Q: What does ML-DD-RSH-CAM give for Li on Zn's site in LaZnPO (P4/nmm) (remark: further charges may be stable)?
A: The acceptor ionization energy (0/-) is 0.0 eV.